Properties predicted by machine learning for known or invented materials (not calculations):

We ran ML-r2SCAN on the (01-12) surface of K3Co4SnAs5 (space group R3) and found that its adsorption energy E_ads of N at the r2SCAN level is 0.73 eV.

When the (010) surface of CsPt2Si2 (space group Fmmm) is calculated with ML-r2SCAN, the adsorption energy E_ads of O at the r2SCAN level is -0.03 eV.

When the (14-50) face of rhombohedral Ni14PTe13 (space group R3, no. 146) is calculated with ML-r2SCAN, the E_ads of H2O (r2SCAN) is -0.41 eV.

When the (010) face of orthorhombic RhBGe2 (space group Pmn2_1, no. 31) is calculated with ML-RPBE, the NH3 adsorption energy (RPBE) is -0.67 eV.